Machine-learning estimates.

Ba3In2NbO9 (P-3m1) by ML-r²SCAN+U => elastic stiffness constant C33 239 GPa
AlCo2ZnZr (Imm2) by ML-r²SCAN => elastic stiffness constant C66 73 GPa